Machine-learning estimates, not calculations

With estimated r²SCAN+rVV10, we obtain for TmTl (110) (Pm-3m) deposited on Sr3BiN (110) (Pm-3m) (remark: this method failed a lab check: work of separation) a work of separation of 1.13 J m-2.
Calculations on HfRu (100) (Pm-3m) deposited on In (110) (I4/mmm) with estimated r²SCAN+rVV10 yield a work of separation of 3.68 J m-2.
With estimated r²SCAN+rVV10, we obtain for P-31c Ti3O(0001) on P63/mmc ZrNi3(10-10) a work of separation of 5.23 J m-2.
With estimated r²SCAN+rVV10, we obtain for a film of Ag (111) on CrB-type NbB (111) (remark: this method has passed no lab check, and failed one on pairs that react) a work of separation of 2.46 J m-2.
With estimated r²SCAN+rVV10, we obtain for Cmcm Nb2B3(010) on I-42d CuBSe2(101) (remark: this method failed a lab check: work of separation) a work of separation of 2.81 J m-2.
With estimated r²SCAN+rVV10, we obtain for Pm-3m TbMg(110) on P4/nmm BiOF(001) (remark: this method failed a lab check: work of separation) a work of separation of 2.69 J m-2.
Calculations on DyCl3 (010) (Cmcm) deposited on LaTaO4 (100) (P2_1/c) with estimated r²SCAN+rVV10 yield a work of separation of 0.45 J m-2.
Calculations on FeNi (001) (P4/mmm) deposited on AlAs (110) (F-43m) with estimated r²SCAN+rVV10 (remark: this method failed a lab check: work of separation) yield a work of separation of 2.14 J m-2.
With estimated r²SCAN+rVV10, we obtain for TmAu (111) (Pm-3m) deposited on Bi2Te3 (0001) (R-3m) (remark: this method failed a lab check: work of separation) a work of separation of 1.85 J m-2.
Calculations on Fm-3m Ir(111) on P-6m2 LiPd(10-11) with estimated r²SCAN+rVV10 yield a work of separation of 3.62 J m-2.
With estimated r²SCAN+rVV10, we obtain for Pd20Te7 (11-20) (R-3) deposited on KBr (110) (Fm-3m) (remark: this method failed a lab check: work of separation) a work of separation of 0.44 J m-2.
With estimated r²SCAN+rVV10, we obtain for RbErO2 (0001) (R-3m) deposited on AlSb (111)A (F-43m) a work of separation of 0.3 J m-2.